Learned estimates of DFT results for possibly hypothetical materials.

Q: What does ML-HSE06 + spin-orbit coupling give for Al0.8125Ga0.1875As0.25P0.75/In0.125Ga0.875P on Al0.5625Ga0.4375P(001) (remark: this method failed a lab check)?
A: The conduction band offset ΔEc (positive if lower in the first layer) is 0.44 eV.

Task: estimate the ML-r²SCAN result for InRe3N6 in P-62m.
Answer: formation energy from the elements -0.10 eV per atom

Q: What does ML-r²SCAN and r²SCAN+rVV10 give for monoclinic HfTe3WF28 in No. 5?
A: The ε(0) is 4.67.

Task: estimate the ML-r²SCAN+rVV10 result for monolayer phosphorene on Pt(111).
Answer: ideal work of separation (unrelaxed) 2.96 J/m^2

Q: What does ML-r²SCAN give for a Ca3Au contact on AlGaAs2(110)?
A: The interfacial energy is -1.21 J/m^2.

Q: What does an ML model of the study of adsorption in HSE06+D4 (starting from r²SCAN+rVV10's structures) give for the (001) facet of tetragonal magnesium aluminum oxide (Mg2AlO4) in No. 139?
A: The sulfur adsorption energy E_ads at the HSE06-D4 level is -0.04 eV.

Task: estimate the ML-r²SCAN with HSE06 band edges result for a ScIn3 contact on H-terminated diamond(001) (remark: this method failed a lab check).
Answer: n-type barrier height 4.80 eV

Task: estimate the ML-r²SCAN result for rhombohedral MgZn7Ge20N32 in No. 148.
Answer: formation energy from the elements -0.22 eV per atom

Task: estimate the ML-r²SCAN+rVV10 result for the Bi(0001)/1L MoSe2 contact.
Answer: ideal work of separation (unrelaxed) 0.29 J/m^2

Q: What does ML-r²SCAN give for a dilute Cr solute in fcc gold?
A: The enthalpy of dissolution of the solute from its elemental form is -0.25 eV.

Q: What does ML-BEEF-vdW, on RPBE's structures give for the (100) surface of PtCTe in P213?
A: The H adsorption energy (BEEF-vdW) is -0.21 eV.

Task: estimate the ML-r²SCAN result for Sr3Sc3NbSeN6 in P-1.
Answer: electron band mass 0.71 mₑ

Task: estimate the ML-r²SCAN result for orthorhombic strontium yttrium iron germanide (SrYFeGe) in No. 38.
Answer: K0 47.9 GPa

Q: What does ML-r²SCAN+rVV10 give for the point defect V_Cs[0] in triclinic cesium palladium tantalum fluoride (Cs6PdTa4F28) in No. 2 (in the cesium-rich limit)?
A: The formation enthalpy is 5.92 eV.

Task: estimate the ML-r²SCAN, with HSE06's ε∞ result for rhombohedral Ge2GaTaO6 in No. 146.
Answer: ε(0) 16.4

Task: estimate the ML-r²SCAN result for tetragonal Sc-Nb-Fe compound Sc4NbFe5 in No. 123.
Answer: K0 90 GPa

Q: What does ML-r²SCAN give for amorphous Sn12As33Se55 (at.%) (remark: a learned potential made the glass)?
A: The εs is 15.6.

Q: What does ML-PBEsol + spin-orbit coupling give for orthorhombic strontium tin carbide (Sr2SnC3) in No. 47?
A: The electrical resistivity at 300 K is 25.6 uOhm cm.

Q: What does ML-r²SCAN with HSE06's shift give for amorphous Ge33Sb16Te27S24 (at.%) (remark: a learned potential made the glass; this method failed a lab check)?
A: The predicted Tauc bandgap Eg is 0.61 eV.

Q: What does ML-r²SCAN give for monoclinic YTiO3F in No. 12 (evaluated at temperature T = 300 K)?
A: The lattice thermal conductivity without isotope scattering is 4.1 W/mK.

Task: estimate the ML-r²SCAN result for monoclinic calcium indium fluoride (Ca2InF7) in No. 13.
Answer: ε(0) 8.4

Q: What does ML-r²SCAN+rVV10 give for Zn(0001) deposited on Mg-terminated cubic perovskite-structured KMgF3(001) (remark: this method failed a lab check)?
A: The work of interfacial separation per unit area is 0.36 J/m^2.

Q: What does ML-r²SCAN+rVV10 give for C4H6AgN3 in I-42d?
A: The electron band mass is 2.29 mₑ.

Q: What does ML-RPBE give for the (001) surface of NiPdPt6 in P4/mmm?
A: The Ead of O using RPBE is 1.39 eV.

Q: What does ML-r²SCAN+U give for the (111) surface of InGdO4 in P21/c?
A: The E_surf is 0.97 J/m^2.

Q: What does ML-r²SCAN+U give for rhombohedral InAl(ScO3)2 in No. 148?
A: The electron band mass is 0.82 mₑ.

Q: What does ML-r²SCAN+rVV10 with HSE06 band edges give for Ir(001) deposited on scheelite-structured SrMoO4(112)?
A: The n-type barrier height is 1.53 eV.

Q: What does ML-r²SCAN give for CaSnSiS4 in P21/m?
A: The ε_elec from r2SCAN is 6.13.

Task: estimate the ML-r²SCAN result for Zn8Sc3Ti10Ta3O40 in Pm.
Answer: ε_elec from r2SCAN 5.02

Task: estimate the ML-r²SCAN+rVV10 result for a film of hexagonal MoSe2(0001) on tetragonal BaTiO3(210) (remark: this method failed a lab check).
Answer: interface separation energy 0.45 J/m^2

Q: What does ML-r²SCAN+rVV10 give for tetragonal Fr2Ba5Sr2Rh3O14 in No. 139?
A: The K0 is 89 GPa.

Task: estimate the ML-r²SCAN with HSE06's shift result for amorphous Ti37Al35Zr28 oxide (remark: a learned potential made the glass; this method failed a lab check).
Answer: predicted Tauc bandgap Eg 4.30 eV